crystal  method  remark  work per unit area to separate the interface into two free surfaces [J m⁻²]
TiAl3(001)/BaMg2Sb2(0001) interface  ML-r2SCAN+rVV10  this method failed a lab check  1.50
I4/mmm ZrAl3(001) on Pnnm FeAs2(101)  ML-r2SCAN+rVV10  this method failed a lab check  3.06
NdSe(100)/Ga2AsP(100) [zincblende (110)] interface  ML-r2SCAN+rVV10  this method failed a lab check  1.18
Y3Ge5(011)/Ca2Nb2O7(110) interface  ML-r2SCAN+rVV10  this method failed a lab check  1.06
PtGeSe(010)/PbS(100) interface  ML-r2SCAN+rVV10  this method failed a lab check  0.59
SrWO4(001)/As2Se3(010) interface  ML-r2SCAN+rVV10  this method failed a lab check  0.34
SrAg5(11-21)/Sr3P2O8(0001) interface  ML-r2SCAN+rVV10  this method failed a lab check  0.72
Li2O(111)/BeO(0001)B interface, lattice match 2  ML-r2SCAN+rVV10  this method failed a lab check  1.64
YPtSb(110)/Bi2In4S9(001) interface  ML-r2SCAN+rVV10  this method failed a lab check  1.28
Sb2Se3(100)/WS2(0001) interface  ML-r2SCAN+rVV10  this method failed a lab check  0.23
tetragonal MoO2(001)/MgO2H2(0001) interface  ML-r2SCAN+rVV10  this method failed a lab check  0.89
LaGa2(10-11)/rhombohedral Al2O3(01-12) interface  ML-r2SCAN+rVV10  this method failed a lab check  1.12
I-42m Cu2HgSiTe4(001) on P63mc MoN(11-20), fit 3  ML-r2SCAN+rVV10  this method failed a lab check  1.66
Ta2C(10-10)/K2MgH4(001) interface  ML-r2SCAN+rVV10  this method failed a lab check  1.29
Fm-3m Co2MnSn(111) on P63/mmc Mo2GaC(0001)  ML-r2SCAN+rVV10  this method failed a lab check  4.87
F-43m NdPdBi(110) on Fm-3m KBr(100), fit 2  ML-r2SCAN+rVV10  this method failed a lab check  0.46